Calculated results with some random noise added

approximate r2SCAN gives zirconium hopping between interstitial positions in yttrium(III) fluoride (#62) (orthorhombic, +4 charge state) (remark: The lowest form's or the saddle's largest moves, in the smaller cell and then in HSE06, add up to over 0.8 Å, so HSE06's value is less sure) a migration barrier (along [0 1 0]) of 1.64 eV.
approximate r2SCAN predicts that tin hopping between interstitial positions in aluminium oxide (#167) (corundum, +4 charge state) (remark: 1 of the search's elastic bands or relaxations gave no result, which could hide a lower path; In r2SCAN a form with the displaced host atom further from the guest, or the host further rearranged, lies up to 0.4 eV below the lowest compact form) has a migration barrier (in all three dimensions) of 3.78 eV.
approximate HSE06 gives the H_i–H_i complex in α-beryllium monoxide a binding energy (positive if they attract) (Fermi level at the conduction band's bottom) of -0.1 eV.
approximate HSE06 gives Zn on Ga's site next to Zr on Ga's site in β-Ga2O3 (C2/m) a binding energy (positive if they attract) (Zn_Ga(-1) + Zr_Ga(+1) → Zn_Ga–Zr_Ga(0)) of 0.45 eV.
approximate r2SCAN predicts that Ti migration by the vacancy mechanism in CdTe (F-43m) (zinc-blende, on Cd's site, paired with a vacancy of Cd, charge 0) has a migration barrier (in all three dimensions) of 0.77 eV.
approximate HSE06 gives the In_Si–Ni_i complex in elemental silicon a transition level above valence band (0/-1) of 0.17 eV.
approximate HSE06 predicts that B on Si's site next to O on C's site in 3C-SiC (F-43m) has a binding energy (positive if they attract) (between neutral defects) of 3.65 eV.
approximate HSE06 predicts that the F_O–Hf_La complex in hexagonal lanthanum(III) oxide (#164) has a transition level above valence band (+2/+1) of 4.78 eV.